Estimates, from a fitted model

# ML-estimated room-temperature thermal conductivity [W/(m K)]; ML-estimated point of fusion [kelvin]
NSnAs, 8.4 956
LaCuSiO (No. 129), 8.7 1688
TiCoBi, 13.6 1507
Ge<sub>2</sub>As<sub>2</sub>S<sub>7</sub>, 2.25 754
InAs<sub>0.33</sub>Sb<sub>0.67</sub>, 6.9 884
BaNi<sub>5</sub>As<sub>3</sub>, 11.4 1401
Cs<sub>0.25</sub>Na<sub>0.75</sub>Br, 1.08 930
CsBiTe2, 0.57 1031